ML estimates for possibly hypothetical materials (not simulated directly).

Compound  Theory  Remark  eWF [eV]
crystalline Zn in contact with Al2O3  ML-r2SCAN meta-GGA  a learned potential made the glass; this method failed a lab check  4.03
crystalline NbC in contact with SiO2  ML-r2SCAN meta-GGA  a learned potential made the glass; this method failed a lab check  4.05
largely disordered IrPb in contact with SiO2  ML-r2SCAN meta-GGA  a learned potential made the glass; this method failed a lab check  3.83
largely disordered MgRu on amorphous Al2O3  ML-r2SCAN meta-GGA  a learned potential made the glass; this method failed a lab check  3.65
largely disordered Al3Ni in contact with ZrO2  ML-r2SCAN meta-GGA  a learned potential made the glass; this method failed a lab check  3.59
IrTc in contact with ZrO2  ML-r2SCAN meta-GGA  a learned potential made the glass; this method failed a lab check  4.51
crystalline Rh3Ti on amorphous HfSiO4 with 4.5 O/nm² between them  ML-r2SCAN meta-GGA  a learned potential made the glass; this method failed a lab check  5.26
RuV in contact with Al2O3  ML-r2SCAN meta-GGA  a learned potential made the glass; this method failed a lab check  4.14
Ta3Rh in contact with ZrO2, interfacial oxygen 4.5 nm⁻²  ML-r2SCAN meta-GGA  a learned potential made the glass; this method failed a lab check  4.00
Tc on amorphous Al2O3 with 7 O/nm² between them  ML-r2SCAN meta-GGA  a learned potential made the glass; this method failed a lab check  5.36
La3Si in contact with HfO2  ML-r2SCAN meta-GGA  a learned potential made the glass; this method failed a lab check  3.26
BiPb in contact with SiO2  ML-r2SCAN meta-GGA  a learned potential made the glass; this method failed a lab check  3.94